Estimates, from a fitted model

Columns: ML-estimated optical dielectric constant; ML-estimated bandgap [eV]; ML-estimated formation energy [eV atom⁻¹]; ML-estimated Debye temperature θ_D [kelvins]; ML-estimated shear modulus [gigapascals]
SrZrSe₃, 9, 1.23, -1.84, 240, 29.0
Fe₀.₈₄Cu₀.₁₆Ir₂S₄, 15, 0.61, -0.49, 300, 47.4
Y₃Si₆As₁₁, 12, 0.87, -0.54, 300, 33.9
Cd₁.₉₄Mg₀.₀₆Si₀.₄₄Sn₀.₅₅Bi₀.₀₁, 19, 0.39, 0.00, 190, 20.6
Cd2GaSn2As5, 13, 0.46, -0.19, 240, 28.0
Pb₀.₉₆Sn₀.₀₄Se, 24, 0.16, -0.50, 170, 26.3
KGeSb3O7, 3.8, 3.49, -1.68, 260, 20.5
Y₀.₃₇Ca₀.₆₃MnO₃, 6.3, 1.53, -2.74, 610, 99
Si₀.₀₄Ge₀.₉₆, 16, 0.76, -0.03, 370, 50.0
Pb₃MnNb₂O₉, 6.0, 2.36, -2.16, 330, 53
CoCl, 4.5, 2.46, -0.71, 220, 14.3
F₃LiZn, 2.1, 7.84, -2.86, 460, 38.7
Ce₀.₉₄La₀.₀₆N, 10, 0.92, -1.75, 380, 70
NdIO, 4.6, 4.45, -2.98, 200, 23.1
Gd₄Cd₃Te₉, 9, 1.26, -1.17, 160, 17.3
AgSiON, 4.0, 3.27, -1.31, 400, 47.6